Estimated by a model fitted to DFT

tetragonal TaO2(100) on top of hexagonal Ti(10-10); estimated r2SCAN+rVV10; work of separation 3.47 J/m²
rhombohedral Bi3Se4(0001) on top of B35 CoSn(10-10); estimated r2SCAN+rVV10; work of separation 1.51 J/m²
Pm-3m TmTl(110) on Im-3m Fe(100); estimated r2SCAN+rVV10; work of separation 2.85 J/m²
hexagonal V2AlC(0001) on top of tetragonal CuInSe2(101); estimated r2SCAN+rVV10 (remark: this method failed a lab check: work of separation); work of separation 2.88 J/m²
pyrite-type PdAs2(110) on top of 3C-Ag(100); estimated r2SCAN+rVV10; work of separation 1.61 J/m²
P63/mmc Tb(0001) on P6/mmm LaCu2(0001); estimated r2SCAN+rVV10; work of separation 2.87 J/m²
Im-3m Ta(111) on Pm-3m KZnF3(100); estimated r2SCAN+rVV10 (remark: this method failed a lab check: work of separation); work of separation 2.48 J/m²
Pnma Ru2Si(001) on P63mc GaN(11-20); estimated r2SCAN+rVV10 (remark: this method failed a lab check: work of separation); work of separation 2.16 J/m²